Approximate values: calculated results with some random noise added.

Within approximate HSE06+SOC, the segregation energy E_seg from the bulk for sample 1 of Si0.5Ge0.5 contacted by amorphous Ti0.62(Si,Ge)0.38 with the Si atom at site 2 of plane 3 (adjacent to 2 Ge and 2 Si) replaced by B comes to about -0.82 eV.
Q: What is the approximate DFT-r2SCAN barrier to long-range migration in three dimensions for migration of the tungsten interstitial in cadmium telluride (singly positive, unpaired electrons: 3) (remark: The search reached its limit of time before it had tried every likely hop, so a lower path is likelier than usual; If the spin changes on the way, to 5 unpaired electrons, the barrier in r2SCAN could be as low as 0.75 eV)? A: 1.09 eV.
Note that the approximate DFT-r2SCAN segregation energy relative to bulk silicon for the O interstitial at the interface between Si0.5Ge0.5 and the Si(001) substrate (1.69 x 10^14 cm^-2) (remark: the alloy is an ordered stand-in) is -0.10 eV.
Approximate r²SCAN+rVV10 with HSE06 band edges band offset VBM(GeH) − VBM(MoTe2) for MoTe2 on GeH (remark: this method failed a lab check: barrier for holes): 0.0 eV.
